| Formula | Space group | Case | Method | Remark | Result |
|---|---|---|---|---|---|
| CuBa5O6 | C2/m | native Cu interstitial (Cu(i)), growth conditions giving the lowest defect formation energy | ML-r²SCAN with HSE06 band edges | further charges may be stable | defect formation energy with E_F halfway between the VBM and CBM 1.48 eV |
| B2AsP | Pna21 | interstitial H | an ML model of the study of a defect (r²SCAN+rVV10, against HSE06's band edges) | further charges may be stable | defect formation energy for a midgap Fermi level, minimized over the allowed atomic chemical potentials 2.92 eV |
| Sr3Al3Ge2AsO14 | Pm | As vacancy, in the growth that favours it most | ML-r²SCAN with HSE06 band edges | further charges may be stable | defect formation energy with E_F halfway between the VBM and CBM 6.39 eV |
| BeO6 | I-42d | Cr replacing O (Cr(O)), growth conditions giving the lowest defect formation energy | ML-r²SCAN with HSE06 band edges | further charges may be stable | defect formation energy with E_F halfway between the VBM and CBM 4.62 eV |
| GaScSr2S5 | Cmc21 | N replacing S (N(S)), growth conditions giving the lowest defect formation energy | ML-r²SCAN with HSE06 band edges | further charges may be stable | defect formation energy with E_F halfway between the VBM and CBM 2.23 eV |
| HgSr2P2 | Cmc21 | Ge replacing P (Ge(P)), growth conditions giving the lowest defect formation energy | ML-r²SCAN with HSE06 band edges | further charges may be stable | defect formation energy with E_F halfway between the VBM and CBM 1.14 eV |
| wurtzite-stannite MgCu2SiS4 | - | Ni interstitial (Ni(i)) | an ML model of the study of a defect (r²SCAN, against HSE06's band edges) | further charges may be stable | defect formation energy for a midgap Fermi level, minimized over the allowed atomic chemical potentials 2.19 eV |
| ZnCd2Se2S | Cmc21 | N replacing S (N(S)), growth conditions giving the lowest defect formation energy | ML-r²SCAN+rVV10 with HSE06 band edges | further charges may be stable | defect formation energy with E_F halfway between the VBM and CBM 2.39 eV |